Machine-learning estimates, not calculations

PdCu3(100)/monoclinic HZO(001) [ferroelectric hafnia (100)] interface | ML-predicted r²SCAN+rVV10 (remark: this method failed a lab check: work of separation) | ideal work of separation (W_sep) 1.41 J/m²
P63/mmc Tc(10-10) on Fm-3m LaTe(100) | ML-predicted r²SCAN+rVV10 | ideal work of separation (W_sep) 2.49 J/m²